# Estimates from a network trained on simulations

We ran ML-r²SCAN+rVV10 on trigonal Zn₅SSe₄ [P3m1] (absolute temperature 300 K) and found that its 4ph percentage of the scattering rate of heat-carrying modes is 15.1.
We ran ML-DFT (r2SCAN) on hexagonal Nd₃MnPS₇ [P6₃] and found that its effective mass of electrons along the crystallographic c axis is 0.79 mₑ.
We ran ML-DFT (r2SCAN) on Ge2NiPtSi4 [Amm2] and found that its atomic volume is 16.2 Å3/atom.
When tetragonal Mg(NH₃)₂C₂O₄ [P4/mmm] is calculated with ML-r²SCAN+rVV10, the D_calc is 1.70 g/cm^3.
When orthorhombic Sr₂PdO₄ [Imma] (absolute temperature 300 K) is calculated with ML-DFT (r2SCAN), the frequency at 50% cumulative lattice thermal conductivity is 59.5 cm-1.
When K6ZnH2Ru2O9 [P-1] (at 300 K) is calculated with ML-DFT (r2SCAN), the lattice thermal conductivity at a grain size of 100 nm is 1.00 W m⁻¹ K⁻¹.
When orthorhombic Cs₄Cd₆Cu₄GeS₁₂ [Fdd2] is calculated with ML-DFT (r2SCAN), the largest longitudinal piezoelectric charge coefficient is 8.2 pC/N.
We ran ML-r²SCAN shifted to the HSE06 gap with spin–orbit coupling on trigonal TlLaBaBr₆ [P3̄1c] and found that its refractive index nc at 589 nm is 1.82.
We ran ML-r²SCAN+rVV10 shifted to the HSE06 gap on cubic Cs₃VSe₄ [I4̄3m] and found that its optical absorption coefficient for vertical transitions at a wavelength of 589 nm is 0.1 per μm.
When monoclinic BaBi₂S₄ [C2/c] (absolute temperature 300 K) is calculated with ML-r²SCAN+rVV10, the thermal-conductivity-weighted median phonon group velocity is 1.45 km s⁻¹.
When monoclinic Ca₂B₅ [C2/c] is calculated with ML-DFT (r2SCAN), the average interband ε₂ between 800 and 2500 nm is 15.8.
We ran ML-DFT (r2SCAN) on hexagonal Ti₄V₂FeBW₂ [P6₃/mmc] and found that its magnetic moment is 0.001 Bohr magnetons per atom.
When AlCrSbO6 [P42nm] (at 300 K) is calculated with ML-r²SCAN+U, the lattice heat conductivity is 18.9 W m⁻¹ K⁻¹.
When hexagonal InTaS₂ [P6̄m2] is calculated with ML-DFT (r2SCAN), the formation energy per atom including spin-orbit coupling is -0.97 eV per atom.
We ran ML-r²SCAN+rVV10 on orthorhombic Ni₆H₁₀V₂O₄ [Ibam] and found that its effective mass of holes in the c direction is 3.9 mₑ.
We ran ML-DFT (r2SCAN) on tetragonal In₂Fe₉Ge₄O [P4/mmm] and found that its −ε1/ε2 at 633 nm is 0.12.
We ran ML-r²SCAN+rVV10 on rhombohedral Sr₅Ca₃Se₈ [R3̄m] and found that its vibrational free energy at 600 K is -186 meV/atom.
We ran ML-DFT (r2SCAN) on triclinic Mg₃Zr₁₄Zn₁₁ [P1̄] and found that its largest intraband plasma frequency is 1.87 eV.
When Ca2NiO4 [I4/mmm] is calculated with ML-r²SCAN+U, the energy of the lowest non-ferromagnetic order relative to the ferromagnetic state is 0 meV per magnetic atom.
When monoclinic Bi₆Se₂SF₁₂ [C2/c] is calculated with ML-DFT (r2SCAN), the estimated derivative of the band gap with respect to ln V is -0.18 eV.
We ran ML-DFT (r2SCAN) on hexagonal Mg₅Al [P6̄2m] and found that its color coordinate L* is 96.0.
When tetragonal Zn₃In₉Ag₂₂ [P4/mmm] is calculated with ML-DFT (r2SCAN), the 400–700 nm absorption cross section per volume of a sphere in water in the small-particle limit is 15.1 μm²/μm³.
We ran ML-DFT (r2SCAN) on monoclinic Mg₂CuZn₂ [C2/c] and found that its imaginary part of the dielectric function at 633 nm is 22.8.
We ran ML-r²SCAN shifted to the HSE06 gap on AgBi5Ta4O18 [Cm] and found that its constringence is 26.7.